Crystal & Space group & Case & Functional & Remark & Result \\
\hline
CaB2S4 & Pbcn, #60 & - & ML-DFT (r2SCAN) & - & electronic permittivity 4.6 \\
hexagonal Mn5Ge3(0001) on a hexagonal ZnO(11-20) substrate & - & - & ML-r2SCAN+rVV10 with HSE06 band edges & this method failed a lab check & electron barrier 0.0 eV \\
WP2/O-terminated diamond(001) contact & - & - & ML-r2SCAN with HSE06 band edges & this method failed a lab check & electron barrier 2.9 eV \\
Hf3Si3Sn2Pb2O20 & P-1, #2 & vacancy on the Hf sublattice (V_Hf), in the growth limit that most favours this defect & ML-r2SCAN with HSE06 band edges & further charges may be stable & formation energy with Fermi level in mid gap 7.1 eV \\